# A fitted model's guesses for known or invented materials (not calculations)

When Al in Mo at 400 K is calculated with ML-r²SCAN, the segregation free energy at grain boundaries (ΔF_seg) is -0.26 eV.
When antimony in nickel at 400 K is calculated with ML-r²SCAN, the segregation free energy at grain boundaries (ΔF_seg) is -0.76 eV.
When tellurium in molybdenum at 550 K is calculated with ML-r²SCAN, the segregation free energy at grain boundaries (ΔF_seg) is -1.37 eV.
We ran ML-r²SCAN on Cl in Ag at 850 K and found that its segregation free energy at grain boundaries (ΔF_seg) is -0.47 eV.
We ran ML-r²SCAN on zirconium in aluminum at 850 K and found that its segregation free energy at grain boundaries (ΔF_seg) is -0.42 eV.
We ran ML-r²SCAN on oxygen in hexagonal close-packed cobalt at 750 K and found that its segregation free energy at grain boundaries (ΔF_seg) is -0.87 eV.
We ran ML-r²SCAN on Bi in Cu at 450 K and found that its segregation free energy at grain boundaries (ΔF_seg) is -1.05 eV.
We ran ML-r²SCAN on chlorine in aluminum at 400 K and found that its segregation free energy at grain boundaries (ΔF_seg) is -1.40 eV.
We ran ML-r²SCAN on iodine in nickel at 800 K and found that its segregation free energy at grain boundaries (ΔF_seg) is -1.31 eV.
When rhenium in molybdenum at 750 K is calculated with ML-r²SCAN, the segregation free energy at grain boundaries (ΔF_seg) is -0.28 eV.
We ran ML-r²SCAN on zinc in nickel at 750 K and found that its segregation free energy at grain boundaries (ΔF_seg) is -0.17 eV.
When Ti in Ru at 600 K is calculated with ML-r²SCAN, the segregation free energy at grain boundaries (ΔF_seg) is -0.28 eV.
When manganese in tungsten at 450 K is calculated with ML-r²SCAN, the segregation free energy at grain boundaries (ΔF_seg) is -0.69 eV.
When Hg in Al at 550 K is calculated with ML-r²SCAN, the segregation free energy at grain boundaries (ΔF_seg) is -0.44 eV.
We ran ML-r²SCAN on thallium in molybdenum at 600 K and found that its segregation free energy at grain boundaries (ΔF_seg) is -1.36 eV.
We ran ML-r²SCAN on Mo in Ru at 650 K and found that its segregation free energy at grain boundaries (ΔF_seg) is -0.15 eV.
We ran ML-r²SCAN on aluminum in tantalum at 550 K and found that its segregation free energy at grain boundaries (ΔF_seg) is -0.62 eV.
We ran ML-r²SCAN on gallium in copper at 650 K and found that its segregation free energy at grain boundaries (ΔF_seg) is -0.23 eV.
We ran ML-r²SCAN on palladium in aluminum at 550 K and found that its segregation free energy at grain boundaries (ΔF_seg) is -0.38 eV.
When rhodium in platinum at 650 K is calculated with ML-r²SCAN, the segregation free energy at grain boundaries (ΔF_seg) is 0.07 eV.
We ran ML-r²SCAN on selenium in iridium at 600 K and found that its segregation free energy at grain boundaries (ΔF_seg) is -1.40 eV.
We ran ML-r²SCAN on Sn in W at 600 K and found that its segregation free energy at grain boundaries (ΔF_seg) is -1.55 eV.
When cadmium in copper at 450 K is calculated with ML-r²SCAN, the segregation free energy at grain boundaries (ΔF_seg) is -0.52 eV.
When antimony in nickel at 650 K is calculated with ML-r²SCAN, the segregation free energy at grain boundaries (ΔF_seg) is -0.74 eV.
When Zr in Ti at 650 K is calculated with ML-r²SCAN, the segregation free energy at grain boundaries (ΔF_seg) is -0.16 eV.
We ran ML-r²SCAN on Na in Ta at 550 K and found that its segregation free energy at grain boundaries (ΔF_seg) is -1.03 eV.
We ran ML-r²SCAN on indium in copper at 450 K and found that its segregation free energy at grain boundaries (ΔF_seg) is -0.57 eV.
We ran ML-r²SCAN on F in Rh at 600 K and found that its segregation free energy at grain boundaries (ΔF_seg) is -1.39 eV.
When sulfur in nickel at 900 K is calculated with ML-r²SCAN, the segregation free energy at grain boundaries (ΔF_seg) is -1.19 eV.
We ran ML-r²SCAN on Pd in Ta at 550 K and found that its segregation free energy at grain boundaries (ΔF_seg) is -0.54 eV.
When tungsten in tantalum at 800 K is calculated with ML-r²SCAN, the segregation free energy at grain boundaries (ΔF_seg) is -0.12 eV.